Estimates, from a fitted model

# ML-estimated fusion temperature [K]; ML-estimated mean atomic volume [Å³]; ML-estimated total thermal conductivity [W m⁻¹ K⁻¹]; ML-estimated linear thermal expansion coefficient [10⁻⁶/K]
Bi2SbS2Cl7 = 570, 27.6, 0.47, 24
SnPbCu2Se4 = 900, 25.0, 1.1, 10
CdPdO2 = 1500, 12.60, 8, 8
Co2Fe16Tb = 1600, 12.82, 25, 11
Tl2Sn(PO3)2 = 830, 17.33, 1.4, 18
Ni11Ca6F34 = 1500, 12.37, 4.4, 13
AgMgNO4 = 780, 11.87, 1.5, 21
KIn7Ag2Se10S2 = 1100, 28.2, 0.8, 11
SbF5 = 370, 15.06, 2.6, 26
Zn2As = 940, 19.16, 9, 17
BiI0.52Br0.48 = 640, 36.2, 0.65, 27
Ir3Ba = 1800, 19.64, 8, 9
Sr3Cs3P2Br19 = 710, 35.4, 0.33, 36
PrK3Br6 = 910, 36.3, 0.67, 35
SmLiS2 = 1700, 21.3, 2.1, 18
MoNb2 = 2500, 17.08, 76, 6.7
Ag7Se13As6 = 830, 22.1, 0.68, 20
Ag2NiCaP2O8 (P-3m1, trigonal) = 1300, 12.11, 1.3, 13
Au2F = 860, 16.34, 31, 18
Gd26Pd8In9 = 1300, 26.8, 4.1, 13
DyCrSe3 = 1600, 21.2, 1.5, 11
Fe2Na = 1000, 16.56, 16, 23
Cs0.18Rb1.82 = 330, 92.1, 34, 64
Tl4Te2BrCl3O7 = 790, 21.6, 0.62, 28
Cu2SnO4 = 1500, 11.11, 5.8, 9
ScSn = 1700, 23.2, 24, 14
Cd3K2Cs4Sb2As2 = 930, 37.4, 0.48, 29
YGe2 = 1400, 20.6, 14, 14
Ni2I13C3 = 470, 35.8, 1.1, 29
Mn6Al2Pb3WO18 = 1500, 12.29, 2.0, 9
Tb2Se3 = 1900, 24.7, 1.4, 13
AlCsO = 1100, 26.3, 1.8, 23